A fitted model's guesses for possibly hypothetical materials (not simulated directly).

When the NaSb0.5Ta0.5O3/Ba0.5Sr0.5Hf0.75Ti0.25O3 heterojunction, (001) orientation, at the in-plane lattice constant of KNbO3 is calculated with an ML model of a dielectric-dependent hybrid+SOC (remark: this method failed a lab check), the E_c(Ba0.5Sr0.5Hf0.75Ti0.25O3) - E_c(NaTa0.5Sb0.5O3) is 0.1 eV.
When hexagonal MoS2 (0001) covered by orthorhombic Pt2Ge3 (100) is calculated with ML-r²SCAN+rVV10 (remark: this method failed a lab check), the ideal work of separation is 0.7 J m-2.
When a (010) slab of BaB2O4 (#41) is calculated with ML-r²SCAN+rVV10, the VBM depth below vacuum is 5.8 eV.
When Tl3Pt on amorphous HfSiO4 is calculated with ML-r²SCAN (remark: a learned potential made the glass; this method failed a lab check), the effective work function of the metal on the dielectric is 4.1 eV.